A fitted model's guesses for real and hypothetical materials (not calculations).

With ML-HSE06 + SOC, we obtain for the AlGaAs (50% Al)/Al<sub>0.3125</sub>Ga<sub>0.6875</sub>As<sub>0.0625</sub>P<sub>0.9375</sub> heterojunction on Ge(110) (remark: this method failed a lab check) a barrier height for holes going from the first layer to the second layer of 0.20 eV.
Calculations on the Al<sub>0.9375</sub>Ga<sub>0.0625</sub>As<sub>0.0625</sub>P<sub>0.9375</sub>/GaAsP (62.5% P) heterojunction on GaP(001) with ML-HSE06 + SOC (remark: this method failed a lab check) yield a barrier height for holes going from the first layer to the second layer of -0.82 eV.
With ML-HSE06 + SOC, we obtain for the InP/In<sub>0.1875</sub>Al<sub>0.8125</sub>As<sub>0.375</sub>Sb<sub>0.625</sub> heterojunction on In<sub>0.8125</sub>Al<sub>0.1875</sub>As(001) (remark: this method failed a lab check) a barrier height for holes going from the first layer to the second layer of -0.49 eV.
Calculations on GaAs0.3125P0.6875/GaAs0.5P0.5 on InP(110) with ML-HSE06 + SOC (remark: this method failed a lab check) yield a barrier height for holes going from the first layer to the second layer of -0.04 eV.
Calculations on the In<sub>0.125</sub>Al<sub>0.0625</sub>Ga<sub>0.8125</sub>As/InAlAs (31.25% In) heterojunction on AlP(110) with ML-HSE06 + SOC (remark: this method failed a lab check) yield a barrier height for holes going from the first layer to the second layer of 0.27 eV.
Calculations on the In<sub>0.3125</sub>Ga<sub>0.6875</sub>As<sub>0.3125</sub>Sb<sub>0.6875</sub>/GaSb heterojunction on GaAs(001) with ML-HSE06 + SOC (remark: this method failed a lab check) yield a barrier height for holes going from the first layer to the second layer of -0.15 eV.
With ML-HSE06 + SOC, we obtain for Si/Si0.21875Sn0.78125 on Si0.5Ge0.5(001) (remark: this method failed a lab check) a barrier height for holes going from the first layer to the second layer of -1.00 eV.
Calculations on Al0.5625Ga0.4375Sb/In0.1875Al0.8125Sb on InP(001) with ML-HSE06 + SOC (remark: this method failed a lab check) yield a barrier height for holes going from the first layer to the second layer of 0.07 eV.